Approximate values from a learned model for real and hypothetical materials

formula  space group  method  estimated band gap [eV]
triclinic La6Sc3S14  #2  ML-GW (G0W0 from r2SCAN)  1.30
trigonal Ba3CdSi2O8  #164  ML-DD-RSH-CAM with spin-orbit coupling  7.31
monoclinic Sr8Ti12Sn3Ge2Sb15  #5  ML-HSE06  0.00
Ba2MgTa3PtO14  Fm-3m  ML-HSE06  0.00
RbBaHgSb  P42212  ML-DD-r2SCANH with spin-orbit coupling  1.20
monoclinic Ta29N31  #8  ML-DD-RSH-CAM  0.50
triclinic C8H7MnFO6  #2  ML-HSE06  3.86
ZnRu2O5  C2/c  ML-HSE06  1.29